Machine-learning estimates, not calculations

At the estimated r2SCAN+rVV10 level, Ti2GaC(0001) with a Cu2SnTe3(010) overlayer shows a work of separation of 2.69 J m-2. According to estimated r2SCAN+rVV10, PbSe(100) with a BaAg2(011) overlayer (remark: this method failed a lab check: work of separation) has a work of separation of 0.82 J m-2. At the estimated r2SCAN+rVV10 level, Mn2Au(001) with a ZrB12(100) overlayer shows a work of separation of 4.11 J m-2. According to estimated r2SCAN+rVV10, SrMg2Bi2(0001) with a Nb3Te(111) overlayer (remark: this method failed a lab check: work of separation) has a work of separation of 1.86 J m-2. According to estimated r2SCAN+rVV10, PbTe(100) with a ScNi2(100) overlayer (remark: this method failed a lab check: work of separation) has a work of separation of 1.97 J m-2. At the estimated r2SCAN+rVV10 level, AlTaO4(010) with a ZrNi3(10-11) overlayer (remark: this method failed a lab check: work of separation) shows a work of separation of 2.32 J m-2. According to estimated r2SCAN+rVV10, In(101) with a β-MoTe2(001) overlayer has a work of separation of 0.53 J m-2. At the estimated r2SCAN+rVV10 level, ZrTe5(021) with a Ta2GaC(0001) overlayer shows a work of separation of 2.32 J m-2. At the estimated r2SCAN+rVV10 level, KI(100) with a B(01-12) overlayer shows a work of separation of 0.53 J m-2. According to estimated r2SCAN+rVV10, Pm-3m LaZn(110) on Pm-3m LuPd(110) has a work of separation of 1.96 J m-2. At the estimated r2SCAN+rVV10 level, Bi(01-12) with a RhSi(100) overlayer shows a work of separation of 1.46 J m-2. According to estimated r2SCAN+rVV10, Si3Ge(110) [diamond structure (100)] with a NaCl(100) overlayer has a work of separation of 0.27 J m-2. According to estimated r2SCAN+rVV10, a film of Sb(0001) on YF3(111) (β-YF3 structure) (remark: this method failed a lab check: a work of adhesion's change between two substrates) has a work of separation of 0.28 J m-2. At the estimated r2SCAN+rVV10 level, NaCl(100) with a HfSe3(001) overlayer shows a work of separation of 0.22 J m-2. According to estimated r2SCAN+rVV10, TiGa3(112) with a MoGe2(001) overlayer has a work of separation of 2.93 J m-2. At the estimated r2SCAN+rVV10 level, P63mc Ru7B3(0001) on P-3m1 Ni2In3(01-11) shows a work of separation of 3.36 J m-2. At the estimated r2SCAN+rVV10 level, PbS(111) with a Cr2O3(0001) overlayer shows a work of separation of 1.05 J m-2. According to estimated r2SCAN+rVV10, ZrSe3(101) with a WN(10-10) overlayer (remark: this method failed a lab check: work of separation) has a work of separation of 0.47 J m-2. At the estimated r2SCAN+rVV10 level, A15 W(100) with a FePt(100) overlayer shows a work of separation of 5.52 J m-2. At the estimated r2SCAN+rVV10 level, a film of Nb(110) on C-ended Ti3AlC(001) (antiperovskite structure) (remark: this method has passed no lab check, and failed one on pairs that react) shows a work of separation of 3.89 J m-2. According to estimated r2SCAN+rVV10, a film of Y(0001) on LiYF4(101) (scheelite structure) (remark: this method failed a lab check: a work of adhesion's change between two substrates) has a work of separation of 0.85 J m-2. At the estimated r2SCAN+rVV10 level, rhombohedral Al2O3(0001) with a TiS3(10-1) overlayer shows a work of separation of 0.53 J m-2. At the estimated r2SCAN+rVV10 level, Mg2Sn(111) with a Ni3C(11-23) overlayer (remark: this method failed a lab check: work of separation) shows a work of separation of 1.98 J m-2. According to estimated r2SCAN+rVV10, Sr(111) on PdSi(111) (MnP structure) (remark: this method has passed no lab check, and failed one on pairs that react) has a work of separation of 2.08 J m-2. According to estimated r2SCAN+rVV10, F-43m CuI(110) on R-3m LaSb5O12(10-14) has a work of separation of 0.67 J m-2. At the estimated r2SCAN+rVV10 level, Cu2SiSe3(010) with a Si(111) overlayer shows a work of separation of 1.58 J m-2. According to estimated r2SCAN+rVV10, Nb3B2(111) with a TiAl(001) overlayer has a work of separation of 5.06 J m-2. According to estimated r2SCAN+rVV10, AlAs(110) with a Co2FeSi(100) overlayer (remark: this method failed a lab check: work of separation) has a work of separation of 2.2 J m-2. At the estimated r2SCAN+rVV10 level, InTaO4(110) with a Sr3BiN(110) overlayer shows a work of separation of 2 J m-2. According to estimated r2SCAN+rVV10, NdCd(100) with a ScPt(110) overlayer has a work of separation of 2.3 J m-2. According to estimated r2SCAN+rVV10, Ir(111) on NiSi(011) (MnP structure) (remark: this method has passed no lab check, and failed one on pairs that react) has a work of separation of 4.19 J m-2. According to estimated r2SCAN+rVV10, Sr2SnS4(010) with a Hf3Si2(110) overlayer (remark: this method failed a lab check: work of separation) has a work of separation of 3.01 J m-2.